Surrogate-model predictions

{"formula": "1T-PtTe2(0001) on top of cubic LaMg2(111)", "xc": "estimated r2SCAN+rVV10", "work of separation [J/m²]": 1.6}
{"formula": "orthorhombic BaPd(010) on top of chalcopyrite CuInTe2(001)", "xc": "estimated r2SCAN+rVV10", "remark": "this method failed a lab check: work of separation", "work of separation [J/m²]": 1.8}
{"formula": "cubic AlP(100) on top of cubic GaP(100)", "xc": "estimated r2SCAN+rVV10", "work of separation [J/m²]": 2.4}
{"formula": "P63/mmc Ta3AlC2(0001) on P63/mcm Zr5Al3C(0001)", "xc": "estimated r2SCAN+rVV10", "work of separation [J/m²]": 4.4}
{"formula": "rhombohedral Sr2NI(10-14) on top of tetragonal Sm2O2Te(103)", "xc": "estimated r2SCAN+rVV10", "work of separation [J/m²]": 0.9}
{"formula": "monoclinic ZrTe3(001) on top of rhombohedral BaTiO3(11-20)", "xc": "estimated r2SCAN+rVV10", "remark": "this method failed a lab check: work of separation", "work of separation [J/m²]": 0.4}
{"formula": "fcc Au(111) on top of cubic SnTe(111)", "xc": "estimated r2SCAN+rVV10", "remark": "this method failed a lab check: work of separation", "work of separation [J/m²]": 0.9}
{"formula": "hexagonal MgB2(10-10) on top of α-V3S(101)", "xc": "estimated r2SCAN+rVV10", "work of separation [J/m²]": 4.6}
{"formula": "hexagonal PbI2(0001) on top of cubic SrTiO3(110)", "xc": "estimated r2SCAN+rVV10", "work of separation [J/m²]": 0.3}
{"formula": "tetragonal Mo3B2(110) on top of cubic ZnSe2(110)", "xc": "estimated r2SCAN+rVV10", "remark": "this method failed a lab check: work of separation", "work of separation [J/m²]": 3.4}
{"formula": "Fm-3m Co(111) on R-3m KLaS2(0001)", "xc": "estimated r2SCAN+rVV10", "remark": "this method failed a lab check: work of separation", "work of separation [J/m²]": 0.4}
{"formula": "Ga(010) on SiO2(100) (rutile structure)", "xc": "estimated r2SCAN+rVV10", "remark": "this method failed a lab check: a work of adhesion's change between two substrates", "work of separation [J/m²]": 0.2}
{"formula": "cubic ScPt3(110) on top of tetragonal CuGaSe2(110)", "xc": "estimated r2SCAN+rVV10", "remark": "this method failed a lab check: work of separation", "work of separation [J/m²]": 2.2}
{"formula": "Sr(111) on C-ended Ti3AlC(001) (antiperovskite structure)", "xc": "estimated r2SCAN+rVV10", "remark": "this method has passed no lab check, and failed one on pairs that react", "work of separation [J/m²]": 1.4}
{"formula": "hexagonal C(0001) on top of monoclinic BaBiO3(10-1)", "xc": "estimated r2SCAN+rVV10", "remark": "this method failed a lab check: work of separation", "work of separation [J/m²]": 0.3}
{"formula": "fcc Rh(100) on top of CaFe2O4-type SrIn2O4(001)", "xc": "estimated r2SCAN+rVV10", "remark": "this method failed a lab check: work of separation", "work of separation [J/m²]": 2}
{"formula": "cubic TiIr3(111) on top of cubic ScPt(111)", "xc": "estimated r2SCAN+rVV10", "work of separation [J/m²]": 3.8}
{"formula": "hexagonal Pd2Si(0001) on top of C15 PrMg2(111)", "xc": "estimated r2SCAN+rVV10", "work of separation [J/m²]": 3.1}
{"formula": "tetragonal AlInAs2(112) [zincblende (110)] on top of skutterudite IrAs3(110)", "xc": "estimated r2SCAN+rVV10", "work of separation [J/m²]": 1.3}
{"formula": "Fm-3m Co2FeAl(110) on P3121 BaZnO2(01-12)", "xc": "estimated r2SCAN+rVV10", "remark": "this method failed a lab check: work of separation", "work of separation [J/m²]": 1.6}
{"formula": "Al3Sc(111)/RuB2(110) interface", "xc": "estimated r2SCAN+rVV10", "remark": "this method has passed no lab check, and failed one on pairs that react", "work of separation [J/m²]": 3.3}
{"formula": "L10 MnPt(101) on top of MoSi2-type OsAl2(110)", "xc": "estimated r2SCAN+rVV10", "remark": "this method failed a lab check: work of separation", "work of separation [J/m²]": 3.7}
{"formula": "cubic BaSnO3(110) on top of fluorite ThO2(110)", "xc": "estimated r2SCAN+rVV10", "work of separation [J/m²]": 1.5}
{"formula": "hexagonal TiB2(10-11) on top of cubic CsAu(110)", "xc": "estimated r2SCAN+rVV10", "remark": "this method failed a lab check: work of separation", "work of separation [J/m²]": 1.1}